Throughout this document, values are a machine-learned model's estimates of what the named functional would produce, not calculations or measurements. Some random noise has been added.

If you need the neutral complex binding energy for a complex of an extra Ag atom between lattice sites and substitutional Be on the Ge site at nearest-neighbour separation in SiGe, ML-HSE06 gives 1.70 eV.
With the ML-r2SCAN+rVV10 functional, the relaxed work of separation for the Pd(111)-on-Si2N2O(110) (sinoite structure) interface carrying 9.9e14 Mg atoms per square centimetre (remark: this method failed its lab check) works out to 2.3 J/m2.
According to ML-HSE06, the defect-defect binding energy for substitutional C on the Se site directly beside Bi at a site normally held by Se in bulk 2H-WSe2 (remark: all defects neutral) equals 0.8 eV.
Note on the Ta interstitial at the buried interface of Nb3Ge-covered Si(001) (remark: an idealized interface): segregation energy with ML-r2SCAN is -2.25 eV.
ML-r2SCAN puts the interfacial work of separation (both surfaces relaxed, impurity retained by the one that binds it more strongly) for a film of Co(0001) on ZrO2(101) (tetragonal zirconia structure) with F at 4.4 atoms per nm² at the interface (remark: not checked against measurements) at 1.29 J/m2.
